Estimated by a model fitted to DFT

crystal & symmetry & system & method & result \\
\hline
bixbyite In2O3 & Ia-3 & In on O's site next to interstitial Co & ML-HSE06 & Fermi-level-dependent binding energy at mid-gap -1.11 eV \\
polar orthorhombic HfO2 & - & single Co interstitial as a nearest neighbour of the Re-on-Hf substitution & surrogate HSE06 & binding energy associated with Re_Hf(-4) + Co_i(-1) → Re_Hf–Co_i(-5) 0.73 eV \\